Estimated by a model fitted to DFT

* P63/mmc tungsten disulfide (0001) deposited on Pmmm potassium aurate (001): surrogate r2SCAN+rVV10 work of separation 0.18 J/m²